Surrogate-model predictions

cubic gallium arsenide, pair made of indium substituting for gallium and silver substituting for gallium by ML-predicted HSE06 => binding energy of the complex for neutral defects (energy cost of separating the pair) 0.01 eV
rhombohedral lanthanum aluminate (R-3c), pair made of tin substituting for aluminum and calcium substituting for lanthanum by ML-HSE06 => binding energy of the complex for p-type limit, EF = Ev (energy cost of separating the pair) -0.02 eV
wurtzite aluminum nitride (P6_3mc), pair made of manganese in an interstitial position and iron substituting for aluminum by ML-estimated HSE06 => binding energy of the complex for neutral defects (energy cost of separating the pair) 1.44 eV
zircon-type ZrSiO4, pair made of iron substituting for silicon and carbon substituting for oxygen by estimated HSE06 (remark: shallow levels aren't counted) => E(−2/−3) - E_VBM 4.73 eV
sapphire (alumina), pair made of iodine substituting for oxygen and carbon substituting for oxygen by surrogate HSE06 => binding energy of the complex for p-type limit, EF = Ev (energy cost of separating the pair) -2.34 eV
zincite (zinc oxide), pair made of tantalum substituting for zinc and gallium substituting for zinc by ML-predicted HSE06 => binding energy of the complex for p-type limit, EF = Ev (energy cost of separating the pair) -1.26 eV
TiO2 (P42/mnm), Cu migration by the interstitial mechanism, rutile, charge +3 by ML-predicted HSE06 => migration barrier 0.5 eV
h-boron nitride, pair made of niobium substituting for boron and magnesium substituting for boron by estimated HSE06 (remark: shallow levels aren't counted) => E(0/−1) - E_VBM 3.67 eV
wurtzite GaN (P63mc), Be on Ga's site next to Te on N's site by estimated HSE06 (remark: shallow levels aren't counted) => E(+1/0) - E_VBM 0.81 eV
zinc-blende GaSb (F-43m), Li on Ga's site next to Te on Sb's site by surrogate HSE06 => binding energy of the complex for n-type limit, EF = Ec (energy cost of separating the pair) 0.81 eV
beryllium oxide (BeO) (P6_3mc), In_{i} diffusion, wurtzite, triply positive by ML-HSE06 => migration barrier 1.79 eV
low quartz (silica), pair made of iron in an interstitial position and tin substituting for silicon by estimated HSE06 => binding energy of the complex for neutral defects (energy cost of separating the pair) 0.99 eV
carbon (C) (Fd-3m), pair made of potassium in an interstitial position and a substitutional silicon dopant by ML-predicted HSE06 => binding energy of the complex for EF = Ev + Eg/2 (energy cost of separating the pair) -0.19 eV
IGZO (InGaZnO4) (P2/m), pair made of tin substituting for indium and lutetium substituting for gallium, ordered arrangement of the alloy atoms by estimated HSE06 => binding energy of the complex for Lu_{Ga}⁰ + Sn_{In}⁺¹ -> (Lu_{Ga}–Sn_{In})⁺¹ (energy cost of separating the pair) 0.03 eV
4H-SiC (P63mc), Pt on Si's site next to a vacancy of C by surrogate HSE06 (remark: shallow levels aren't counted) => E(+2/+1) - E_VBM 0.38 eV
HfSiO4 (I41/amd), Mn on Hf's site next to a vacancy of O by estimated HSE06 => binding energy of the complex for Mn_{Hf}⁻¹ + Vac_{O}⁰ -> (Mn_{Hf}–Vac_{O})⁻¹ (energy cost of separating the pair) 1.05 eV